Machine-learning estimates (not simulated directly).

[ML-r²SCAN] solid solution of germanium in copper at a temperature of 800 K: Gibbs energy of GB segregation = -0.38 eV
[ML-r2SCAN+rVV10] 2L-AcTe2Se (remark: this method failed a lab check): work of adhesion = 0.361 J m⁻²
[ML-r²SCAN] amorphous SiO2/HfO2 with a mixed-oxide dipole layer (75% Sr, 25% Bi) (remark: a learned potential made the glass; this method failed a lab check; the HfO2 is largely crystalline): ΔVt = -1.141 V
[ML-r²SCAN] CaSc4Pt5 (No. 69): compression modulus = 123 GPa
[ML-r²SCAN] solid solution of zirconium in silver at a temperature of 600 K: Gibbs energy of GB segregation = -0.14 eV
[ML-r2SCAN+U+rVV10] Mn3V2O4F11 (No. 14), (010) surface plane, from the bulk band edges: VBM depth below vacuum = 7.71 eV
[ML-r²SCAN] RhSn2 (No. 64), Rh/Sn site exchange, charge: 0: close anti-site pair energy = 2.83 eV
[ML-r²SCAN] Ga9FeAg4Pd3Pt3 (I4mm), neutral Ga vacancy, Ga-rich: defect formation enthalpy ΔHf = 0.61 eV
[ML-r²SCAN] K2B5C2N3 (No. 15), neutral point defect Va_N, under nitrogen-rich conditions: defect formation enthalpy ΔHf = 7.03 eV
[ML-r2SCAN+rVV10] 2L-TaPtS5 (remark: this method failed a lab check): work of adhesion = 0.336 J m⁻²
[ML-r2SCAN+rVV10] P21/c Pd7Se2(001) on Immm Na2PtO2(001) (remark: this method failed a lab check): interfacial work of separation = 1.06 J m⁻²
[ML-r2SCAN+rVV10 with HSE06 band edges] SnS2 (0001)/CaMoO4 (101) heterojunction, coincidence cell 2: valence band offset (film relative to the substrate) = -0.42 eV
[ML-r2SCAN+rVV10 with HSE06 band edges] Al (111)/TeO2 (101) interface: n-type Schottky barrier = 1.50 eV
[ML-HSE06] RaAlF5 (No. 19), (110) surface plane, from the bulk band edges: VBM depth below vacuum = 10.10 eV
[ML-r2SCAN+rVV10] Mg3N (No. 193): compression modulus = 60 GPa
[ML-r²SCAN] RaZnO2 (No. 63): optical dielectric constant = 4.16